Machine-learning estimates, not calculations

Within surrogate r²SCAN+rVV10, Sr(001)/Ga2O3(11−20) (corundum structure) (remark: this method failed a lab check: a work of adhesion's change between two substrates) is found to have a W_sep of 1.9 J/m².
Within surrogate r²SCAN+rVV10, tetragonal BaNb4O6(001) grown on hexagonal BaNiO3(11-20) (remark: this method failed a lab check: work of separation) is found to have a W_sep of 2.2 J/m².
Within surrogate r²SCAN+rVV10, cubic Cu(110) grown on tetragonal InBi(102) is found to have a W_sep of 1.7 J/m².
cubic HfMo2(110) grown on cubic Nb3Au(100) was studied in surrogate r²SCAN+rVV10, where its W_sep equals 4.7 J/m².
Within surrogate r²SCAN+rVV10, cubic Co2FeSi(110) grown on orthorhombic CaSnO3(001) (remark: this method failed a lab check: work of separation) is found to have a W_sep of 2.3 J/m².
Within surrogate r²SCAN+rVV10, trigonal Ti3O(0001) grown on orthorhombic Ga(100) is found to have a W_sep of 3.4 J/m².
Within surrogate r²SCAN+rVV10, cubic PdSb2(110) grown on cubic Pd(110) is found to have a W_sep of 3.3 J/m².
Within surrogate r²SCAN+rVV10, cubic Ge(110) grown on cubic RbF(100) is found to have a W_sep of 0.2 J/m².
P21/m Ta2Se3(10-1) on I41/amd WB(001) was studied in surrogate r²SCAN+rVV10, where its W_sep equals 1 J/m².
rhombohedral PtCoO2(01-12) grown on cubic SrF2(110) was studied in surrogate r²SCAN+rVV10 (remark: this method failed a lab check: work of separation), where its W_sep equals 0.7 J/m².
Pm-3m NiAl(110) on P-31m Li2ZrF6(10-11) was studied in surrogate r²SCAN+rVV10 (remark: this method failed a lab check: work of separation), where its W_sep equals 0.3 J/m².
Within surrogate r²SCAN+rVV10, Pnma Ni2Si(100) on Fm-3m Au(110) is found to have a W_sep of 2.8 J/m².